These calculated values have been blurred a little, so none is exact

Q: What does approximate HSE06 give for a nearest-neighbor pair of a C_O substitution and C replacing an O atom in Hf0.5Zr0.5O2 in hafnia's polar orthorhombic form, with Hf and Zr in alternate (001) planes (remark: a level of C_O–C_O may be missing)?
A: The ε(-2/-4) − E_V is 4.83 eV.

Q: What does approximate HSE06 give for Ti on Hf's site next to interstitial H in monoclinic HfO2?
A: The ε(-2/-3) − E_V is 6.02 eV.

Q: What does approximate HSE06 give for a vacancy on the La site in rhombohedral LaAlO3?
A: The (+1/0) level measured from the valence band maximum is 0.54 eV.

Q: What does approximate HSE06 give for a complex of Mg on the Al sublattice and substitutional La on the Al site at nearest-neighbour separation in α-Al2O3 (remark: the host may rearrange around La_Al–Mg_Al(+1))?
A: The +2/+1 level relative to the VBM is 0.32 eV.

Q: What does approximate HSE06 give for a Ga_Zr substitution paired with a Si atom occupying a Zr site in monoclinic ZrO2 (remark: some electrons of Ga_Zr–Si_Zr(-3) may be the host's own; the host may rearrange around Ga_Zr–Si_Zr(-3))?
A: The thermodynamic -1/-3 level above the valence band is 5.19 eV.

Q: What does approximate HSE06 give for yttrium in place of one germanium atom beside aluminum replacing a germanium atom in alpha-quartz GeO2 (P3121) (remark: Al_Ge–Y_Ge can rearrange into a lower defect)?
A: The energy of the 0/-1 transition above the valence band top is 2.59 eV.

Q: What does approximate HSE06 give for a single Sc atom replacing Ga paired with one P atom in place of a host N atom at nearest-neighbour distance in wurtzite GaN (remark: P_N–Sc_Ga(+6) can rearrange into a lower defect; P_N–Sc_Ga(+6) may not be converged)?
A: The ε(+6/+1) above the valence band maximum is -0.11 eV.

Q: What does approximate HSE06 give for a single Si vacancy next to Sn on the Si sublattice in α-quartz SiO2 (remark: Sn_Si–v_Si(-2) can rearrange into a lower defect; Sn_Si–v_Si(-2) may not be converged; Sn_Si–v_Si(-4) may not be converged; Sn_Si–v_Si can rearrange into a lower defect)?
A: The transition level above valence band (-2/-4) is 6.07 eV.

Q: What does approximate HSE06 give for one N atom in place of a host O atom and substitutional Na on the Zn site on neighbouring sites in wurtzite ZnO (P63mc) (remark: N_O–Na_Zn(+4) may not be converged)?
A: The (+4/+2) level measured from the valence band maximum is 0.48 eV.

Task: estimate the approximate HSE06 result for the nearest-neighbour configuration of B at a site normally held by Si and a single Sc atom replacing Si in 4H-SiC (remark: at or just beyond a band edge in HSE06).
Answer: thermodynamic charge transition level (+1/0) from the valence band 0.22 eV